Learned estimates of DFT results for materials that may not exist (not first-principles results)

ML-DFT (r2SCAN) predicts that Zr2CuGe6 [Amm2] has an intraband plasma frequency of 3.64 eV.

ML-DFT (r2SCAN) gives rhombohedral strontium nitride fluoride [R-3m, no. 166] a high-frequency relative permittivity of 4.17.

ML-r2SCAN+rVV10 on a learned potential's paths predicts that Br migration by the vacancy mechanism in PbBr2 [Pnma] (charge: -1, path: the easiest) has a barrier height for migration of 0.37 eV.

ML-DFT (r2SCAN) predicts that triclinic RbY(SO3)Cl2 [P-1, no. 2] has a high-frequency relative permittivity of 2.60.

ML-DFT (r2SCAN) gives orthorhombic KMn3CrTe5 [Ama2, no. 40] a modulus of rigidity of 12.1 GPa.

ML-DFT (r2SCAN) predicts that tetragonal Ta4Ni2SN [P4/nmm, no. 129] has an estimated energy gap of 0.00 eV.

ML-DFT (r2SCAN) gives cubic MgAlCrS4 [I23, no. 197] a ΔEf of -1.27 eV per atom.

ML-DFT (r2SCAN) predicts that triclinic Y2MgVO6 [P-1, no. 2] has a low-frequency dielectric constant of 20.2.

ML-DFT (r2SCAN) gives a (010)-oriented orthorhombic CsInO surface [Cmce, no. 64] an E_surf of 0.14 J m⁻².

ML-HSE06 + spin-orbit coupling gives a HgxCd1−xTe (x = 0.6875)/Hg0.375Cd0.625Se0.5625Te0.4375 heterostructure, pseudomorphic on MgTe(110) (remark: this method failed a lab check) a conduction band discontinuity ΔEc (positive if higher in the second layer) of -0.10 eV.

ML-r2SCAN+rVV10 with HSE06 band edges gives a P2_1/m Nb2Se3(10-1)/Fm-3m Mg2Ge(110) Schottky contact (remark: this method failed a lab check) an n-type Schottky barrier of 0.29 eV.

ML-DFT (r2SCAN) gives cubic calcium monoaluminate [Fd-3m, no. 227] a hole effective mass mh* of 3.21 m₀.

ML-r2SCAN with HSE06 band edges predicts that the AlP(110)/ZrVSi interface (remark: this method failed a lab check) has an n-type Schottky barrier of 0.56 eV.

ML-r2SCAN+rVV10 predicts that the Pb(110)/1L-PdSe2 contact has a work of adhesion W_adh for rigid separation of 0.53 J m⁻².

ML-DFT (r2SCAN) gives 37.9Al2O3·40SiO2·22.1SrO glass (remark: a learned potential made the glass) an ε(0) of 7.5.

ML-r2SCAN with HSE06 band edges gives the Si(001)/ErPt2 interface (remark: this method failed a lab check; 4f levels left out) an n-type Schottky barrier of 0.50 eV.

ML-DFT (r2SCAN) predicts that the Si(110)/FeB4 interface, with Ga segregated at the interface has an areal energy density of the interface of 1.22 J m⁻².

ML-r2SCAN+rVV10 with HSE06 band edges gives interstitial Na in Rb2PtCl6 [Fm-3m] (in the growth that favours it most) (remark: further charges may be stable) a ΔHf (EF = E_VBM + Eg/2) of 0.41 eV.

ML-r2SCAN+rVV10 predicts that orthorhombic RaZrO(TeO3)2 [Ama2, no. 40] has an estimated energy gap of 2.81 eV.

ML-r2SCAN with HSE06 band edges predicts that AuZn on Ge(111) (remark: this method failed a lab check) has an n-type Schottky barrier of 0.71 eV.

ML-DFT (r2SCAN) gives Pd/V site exchange in orthorhombic VMn2Pd5 [Pbam, no. 55] (charge: 0) a ΔE for site exchange of a nearby atom pair of 0.41 eV.

ML-r2SCAN+rVV10 predicts that a (100)-oriented monoclinic Cs2Rb3KBr6 surface [C2/m, no. 12] has a VBM depth below vacuum of 5.92 eV.

ML-HSE06 + spin-orbit coupling gives a Si1−xGex (x = 0.5)/Si1−xGex (x = 0.53125) heterostructure, pseudomorphic on Ge(001) (remark: this method failed a lab check) a conduction band discontinuity ΔEc (positive if higher in the second layer) of 0.02 eV.

ML-r2SCAN+rVV10 with HSE06 band edges gives Zn(0001) on HfO2(001) (baddeleyite structure) an n-type Schottky barrier of 1.33 eV.